Machine-learning estimates, not calculations

Task: estimate the estimated HSE06 result for N on O's site next to Ti on Si's site in ZrSiO4 (space group I41/amd).
Answer: binding energy (positive if they attract) (N_O(0) + Ti_Si(0) → N_O–Ti_Si(0)) 0.11 eV

Q: What does surrogate HSE06 give for an interstitial Zn atom adjacent to the Sc_Zn substitutional defect in wurtzite ZnO (space group P63mc)?
A: The binding energy (positive if they attract) (Sc_Zn(+1) + Zn_i(+2) → Sc_Zn–Zn_i(+3)) is -0.93 eV.

Q: What does ML-HSE06 give for C on N's site next to Li on Si's site in beta-Si3N4?
A: The binding energy (positive if they attract) (C_N(-1) + Li_Si(-3) → C_N–Li_Si(-4)) is -2.31 eV.

Q: What does ML-estimated HSE06 give for the Cl_O-P_Si pair in sinoite (Si2N2O)?
A: The charge-conserving binding energy for Cl_O(-1) + P_Si(-1) → Cl_O–P_Si(-2) is 1.12 eV.

Task: estimate the ML-HSE06 result for silicon replacing a gallium atom paired with tantalum replacing a gallium atom in wurtzite GaN.
Answer: binding energy (positive if they attract) (Si_Ga(+1) + Ta_Ga(+2) → Si_Ga–Ta_Ga(+3)) -0.84 eV

Q: What does surrogate HSE06 give for an extra, interstitial Cr atom beside Nb replacing a Ga atom in zinc-blende GaAs?
A: The binding energy (positive if they attract) (between neutral defects) is 0.61 eV.

Task: estimate the surrogate HSE06 result for the first-neighbour pair formed by an extra N atom between lattice sites and Fe at a site normally held by Al in wurtzite AlN.
Answer: binding energy (positive if they attract) (between neutral defects) 1.14 eV

Task: estimate the ML-estimated HSE06 hybrid DFT result for Zn on In's site next to interstitial vanadium (V, which isn't a vacancy) in zinc-blende InP (space group F-43m).
Answer: E_bind (positive = bound) for (Zn_In-vanadium_i)⁺¹ from Zn_In⁻¹ + vanadium_i⁺² 0.96 eV

Task: estimate the ML-predicted HSE06 result for interstitial Fe next to interstitial Li in diamond cubic Si (space group Fd-3m).
Answer: binding energy (positive if they attract) (Fermi level at the valence band's top) -0.25 eV

Q: What does ML-estimated HSE06 give for a single W atom replacing Hf with substitutional Hf on the O site as its nearest neighbour in monoclinic HfO2?
A: The pair binding energy at total charge +8 is -1.69 eV.

Task: estimate the ML-HSE06 result for a nearest-neighbor pair of a La_Al substitution and C on the As site in zinc-blende AlAs.
Answer: binding energy (positive if they attract) (C_As(-1) + La_Al(0) → C_As–La_Al(-1)) 0.4 eV

Q: What does ML-estimated HSE06 give for As on In's site next to Sn on In's site in bixbyite In2O3?
A: The binding energy of the pair in charge state +1 is 0.08 eV.

Task: estimate the ML-estimated HSE06 result for the Bi_C-V_Si pair in 4H-SiC.
Answer: binding energy (positive if they attract) (Bi_C(+2) + v_Si(0) → Bi_C–v_Si(+2)) 4.5 eV

Task: estimate the ML-predicted HSE06 result for one F atom in an interstitial position next to one Nb atom in place of a host Zn atom in InGaZnO4 (space group P2/m) (an ordered alloy).
Answer: binding energy of the neutral pair 2.81 eV

Q: What does ML-predicted HSE06 give for the Li_Al substitutional defect paired with the O_i defect at nearest-neighbour distance in α-Al2O3?
A: The binding energy (positive if they attract) (between neutral defects) is 2.15 eV.

Task: estimate the ML-predicted HSE06 result for a nearest-neighbor pair of sodium in place of one gallium atom and a manganese atom occupying an indium site in In0.5Ga0.5As, with In and Ga in alternate (001) planes (the real alloy is mostly random).
Answer: pair binding energy at total charge 0 0.34 eV

Task: estimate the ML-estimated HSE06 result for the O monovacancy in the first coordination shell of F at an interstitial site in monoclinic Ga2O3.
Answer: reaction energy gain for v_O(+2) + F_i(-1) → v_O–F_i(+1) 2.14 eV

Q: What does ML-estimated HSE06 give for a complex of oxygen on the nitrogen site and a Sn_B substitution in h-BN (space group P63/mmc)?
A: The pair binding energy for a Fermi level at mid-gap is 1.72 eV.